Approximate values from a learned model for possibly hypothetical materials.

SrMgTiSn2 (P4/nmm) by ML-r2SCAN → hyperbolic spectral bandwidth Δ(ħω) 0.010 eV
DyMgZn2 (P63/mmc) by ML-r2SCAN → hyperbolic spectral bandwidth Δ(ħω) 0.000 eV
As6Ge5Ir6Ni4Zr3 (P1) by ML-r2SCAN → hyperbolic spectral bandwidth Δ(ħω) 0.000 eV
Fe4N2SSn2 (C2/m) by ML-r2SCAN+rVV10 → hyperbolic spectral bandwidth Δ(ħω) 0.000 eV
LaIr2In9 (P6/mmm) by ML-r2SCAN → hyperbolic spectral bandwidth Δ(ħω) 0.000 eV
MgSi3AsRu5Rh (P4/mmm) by ML-r2SCAN → hyperbolic spectral bandwidth Δ(ħω) 0.000 eV
Rh3Pt5 (Fmmm) by ML-r2SCAN → hyperbolic spectral bandwidth Δ(ħω) 0.000 eV
Ir4Ni3Sr3 (R3m) by ML-r2SCAN → hyperbolic spectral bandwidth Δ(ħω) 0.000 eV